Neural-network predictions for real and hypothetical materials (not simulated directly).

[ML-r2SCAN meta-GGA] bcc Nb, isolated As solute atom: heat of solution from its element = -1.2 eV
[ML-r2SCAN meta-GGA] Ti (P63/mmc), isolated Ir solute atom: heat of solution from its element = -1.4 eV